Estimated by a model fitted to DFT

estimated r2SCAN+rVV10 predicts that a film of Pd5B2 (100) on Au (110) has a separation work of 2.7 J m-2. estimated r2SCAN+rVV10 predicts that a film of FeRh (100) on SnF3 (100) (remark: this method failed a lab check: work of separation) has a separation work of 2 J m-2. estimated r2SCAN+rVV10 predicts that a film of Cs (111) on KInTe2 (100) (remark: this method failed a lab check: work of separation) has a separation work of 0.9 J m-2. estimated r2SCAN+rVV10 gives a film of MoP2 (010) on Na (110) a separation work of 1.4 J m-2. estimated r2SCAN+rVV10 predicts that Pm-3m VIr3(110) on P-4m2 InGaSb2(100) [zincblende (110)] (remark: this method failed a lab check: work of separation) has a separation work of 3 J m-2. estimated r2SCAN+rVV10 predicts that a film of rock-salt NbN (100) on Ir (110) has a separation work of 3.9 J m-2. estimated r2SCAN+rVV10 predicts that a film of Ti2AlN (0001) on LaN (100) (remark: this method failed a lab check: work of separation) has a separation work of 2.6 J m-2. estimated r2SCAN+rVV10 predicts that a film of K (110) on Cu2SnTe3 (010) has a separation work of 1.5 J m-2. estimated r2SCAN+rVV10 predicts that Pb(111) on ZnTiO3(0001) (ilmenite structure) (remark: this method failed a lab check: a work of adhesion's change between two substrates) has an ideal work of separation (W_sep) of 0.7 J m-2. estimated r2SCAN+rVV10 predicts that P21/c MoO2(100) on P-6m2 MoC(11-20) has a separation work of 3 J m-2. estimated r2SCAN+rVV10 predicts that a film of LiGa (111) on B6As (10-11) (remark: this method failed a lab check: work of separation) has a separation work of 2 J m-2. estimated r2SCAN+rVV10 gives I4/mmm SrGa4(101) on Fm-3m TiN(100) a separation work of 1.1 J m-2. estimated r2SCAN+rVV10 predicts that a film of Cr3Si (110) on Y2C (10-14) has a separation work of 3.7 J m-2. estimated r2SCAN+rVV10 gives a film of Mo3Al2C (100) on BeSiN2 (010) (remark: this method failed a lab check: work of separation) a separation work of 2.8 J m-2. estimated r2SCAN+rVV10 gives a film of Bi (0001) on Nd2O2Te (103) (remark: this method failed a lab check: work of separation) a separation work of 0.4 J m-2. estimated r2SCAN+rVV10 gives a film of RbSmSe2 (10-14) on Cs2PtC2 (10-10) a separation work of 0.3 J m-2. estimated r2SCAN+rVV10 predicts that a film of CoSi (100) on Cu2O (110) (remark: this method failed a lab check: work of separation) has a separation work of 2.1 J m-2. estimated r2SCAN+rVV10 gives CuZn (110)/andalusite-type Al2SiO5 (101) (remark: this method failed a lab check: a work of adhesion's change between two substrates) an ideal work of separation (W_sep) of 0.7 J m-2. estimated r2SCAN+rVV10 predicts that Fm-3m Al(111) on P-6m2 MoC(10-10) has a separation work of 3.8 J m-2. estimated r2SCAN+rVV10 predicts that Zn (0001)/sinoite-type Si2N2O (010) (remark: this method failed its lab check) has an ideal work of separation (W_sep) of 1.2 J m-2. estimated r2SCAN+rVV10 predicts that a film of Zr2Si (001) on TiTc (100) has a separation work of 4.7 J m-2. estimated r2SCAN+rVV10 predicts that a film of CoSi2 (110) on Pd (111) has a separation work of 4.4 J m-2. estimated r2SCAN+rVV10 gives a film of MoB (001) on PbI2 (0001) (remark: this method failed a lab check: work of separation) a separation work of 0.5 J m-2. estimated r2SCAN+rVV10 gives Im-3m W(110) on P-3m1 SnS2(0001) (remark: this method failed a lab check: work of separation) a separation work of 3 J m-2. estimated r2SCAN+rVV10 predicts that I4/m Nb4N5(100) on R32 Ni3Se2(10-11) has a separation work of 1.5 J m-2. estimated r2SCAN+rVV10 predicts that a film of Ge3N4 (10-10) on Ag2O (110) has a separation work of 2 J m-2. estimated r2SCAN+rVV10 predicts that I4/mmm Y2BiO2(001) on P6/mmm YB2(11-20) has a separation work of 2.2 J m-2. estimated r2SCAN+rVV10 gives a film of Ru (10-10) on tetragonal PbTiO3 (100) (remark: this method failed a lab check: work of separation) a separation work of 2.1 J m-2. estimated r2SCAN+rVV10 predicts that a film of NiSb2 (101) on PbSe (100) (remark: this method failed a lab check: work of separation) has a separation work of 0.7 J m-2. estimated r2SCAN+rVV10 gives Zr (0001)/berlinite-type AlPO4 (10−12) (remark: this method failed a lab check: a work of adhesion's change between two substrates) an ideal work of separation (W_sep) of 1.9 J m-2. estimated r2SCAN+rVV10 predicts that a film of MgCu2 (111) on TlSbTe2 (0001) (remark: this method failed a lab check: work of separation) has a separation work of 0.9 J m-2. estimated r2SCAN+rVV10 gives a film of CoSi2 (111) on SrSn (001) a separation work of 1.6 J m-2.